Surrogate-model predictions

ML-estimated r2SCAN+rVV10 gives Pm-3m TbMg (110) covered by Fm-3m Fe3Si (110) a work per unit area to separate the interface into two free surfaces of 2.8 J/m².
ML-estimated r2SCAN+rVV10 predicts that Immm Rb2PtS2(011) on P4/nmm LaOF(101) has a work per unit area to separate the interface into two free surfaces of 0.4 J/m².
ML-estimated r2SCAN+rVV10 gives Ce (001) bonded to IrO2 (110) (remark: this method has passed no lab check, and failed one on pairs that react) a reversible work per unit area to separate the interface into two free surfaces of 5.5 J/m².
ML-estimated r2SCAN+rVV10 gives P21/c TaON (100) covered by R-3m MgCN2 (01-12) a work per unit area to separate the interface into two free surfaces of 0.9 J/m².
ML-estimated r2SCAN+rVV10 gives Im-3m K (111) covered by P63/mmc AuSn (10-11) a work per unit area to separate the interface into two free surfaces of 1.2 J/m².
ML-estimated r2SCAN+rVV10 predicts that Fddd RuGa2(001) on P42/nmc HfO2(101) has a work per unit area to separate the interface into two free surfaces of 1.1 J/m².
ML-estimated r2SCAN+rVV10 gives Cmcm ZrSi2 (010) covered by Pnma ZrGe (110) a work per unit area to separate the interface into two free surfaces of 2.6 J/m².
ML-estimated r2SCAN+rVV10 predicts that Pt (001) bonded to TiAl-terminated Ti3AlN (111) (remark: this method has passed no lab check, and failed one on pairs that react) has a reversible work per unit area to separate the interface into two free surfaces of 6 J/m².
ML-estimated r2SCAN+rVV10 predicts that P-3m1 La2O3 (0001) covered by F-43m Li2AgSb (100) has a work per unit area to separate the interface into two free surfaces of 0.9 J/m².
ML-estimated r2SCAN+rVV10 gives Pnma PdGe (101) covered by P4/mmm TaRu (110) a work per unit area to separate the interface into two free surfaces of 3.9 J/m².
ML-estimated r2SCAN+rVV10 predicts that P-31m Li2ZrF6 (10-10) covered by Fm-3m LaSe (100) (remark: this method failed a lab check: work of separation) has a work per unit area to separate the interface into two free surfaces of 0.4 J/m².
ML-estimated r2SCAN+rVV10 gives Fm-3m Au (100) covered by Cmcm HfSi2 (010) a work per unit area to separate the interface into two free surfaces of 3 J/m².